* VNi2/Ge(111) Schottky junction: ML-r2SCAN with HSE06 band edges (remark: this method failed a lab check) electron injection barrier 0.60 eV
* V3B2/AlGaSb2(001) Schottky junction: ML-r2SCAN with HSE06 band edges (remark: this method failed a lab check) electron injection barrier 0.54 eV
* Pd3Sn/Ga2AsP(001) Schottky junction: ML-r2SCAN with HSE06 band edges (remark: this method failed a lab check) electron injection barrier 1.15 eV
* Pt3Si/AlN(000-1) Schottky junction: ML-r2SCAN with HSE06 band edges (remark: this method failed a lab check) electron injection barrier 2.71 eV
* Hf2Ni/Ga2AsSb(001) Schottky junction: ML-r2SCAN with HSE06 band edges (remark: this method failed a lab check) electron injection barrier 0.06 eV
* Mo2N on O-terminated diamond(110): ML-r2SCAN with HSE06 band edges (remark: this method failed a lab check) electron injection barrier 3.56 eV
* MnCoSi/Si(001) Schottky junction, with Er segregation: ML-r2SCAN with HSE06 band edges (remark: this method failed a lab check; 4f levels left out) electron injection barrier 0.32 eV
* Ti3Sb/InGaAs2(001) Schottky junction: ML-r2SCAN with HSE06 band edges (remark: this method failed a lab check) electron injection barrier -0.13 eV
* Au3Cu/Si(111) Schottky junction: ML-r2SCAN with HSE06 band edges (remark: this method failed a lab check) electron injection barrier 0.74 eV
* VB2 on AlGaN2(000-1): ML-r2SCAN with HSE06 band edges (remark: this method failed a lab check) electron injection barrier 1.65 eV
* TiAl2/GaP(001) Schottky junction: ML-r2SCAN with HSE06 band edges (remark: this method failed a lab check) electron injection barrier 0.95 eV
* Zr2Ni/Cd2SeTe(001) Schottky junction: ML-r2SCAN with HSE06 band edges (remark: this method failed a lab check) electron injection barrier -0.05 eV
* CaAg on F-terminated diamond(001): ML-r2SCAN with HSE06 band edges (remark: this method failed a lab check) electron injection barrier 0.37 eV
* Nb2AlC/AlAs(001) Schottky junction: ML-r2SCAN with HSE06 band edges (remark: this method failed a lab check) electron injection barrier 0.66 eV
* PdAs2 on InAs(001): ML-r2SCAN with HSE06 band edges (remark: this method failed a lab check) electron injection barrier -0.21 eV
* ScRe2 on AlGaN2(000-1): ML-r2SCAN with HSE06 band edges (remark: this method failed a lab check) electron injection barrier 0.75 eV
* PtGe/CdTe(001) Schottky junction: ML-r2SCAN with HSE06 band edges (remark: this method failed a lab check) electron injection barrier 0.42 eV
* Nb2Se3/6H-SiC(0001) Schottky junction: ML-r2SCAN with HSE06 band edges (remark: this method failed a lab check) electron injection barrier 0.35 eV
* Ti2N on c-BN(001): ML-r2SCAN with HSE06 band edges (remark: this method failed a lab check) electron injection barrier 3.45 eV
* TaPt2/InAs(001) Schottky junction: ML-r2SCAN with HSE06 band edges (remark: this method failed a lab check) electron injection barrier -0.31 eV
* Zr5Ge3/ZnSe(001) Schottky junction: ML-r2SCAN with HSE06 band edges (remark: this method failed a lab check) electron injection barrier 0.88 eV
* TaB2/c-BN(110) Schottky junction: ML-r2SCAN with HSE06 band edges (remark: this method failed a lab check) electron injection barrier 3.10 eV
* VAu2 on Ga2AsP(001): ML-r2SCAN with HSE06 band edges (remark: this method failed a lab check) electron injection barrier 1.16 eV
* V3Pd on 6H-SiC(000-1): ML-r2SCAN with HSE06 band edges (remark: this method failed a lab check) electron injection barrier 1.04 eV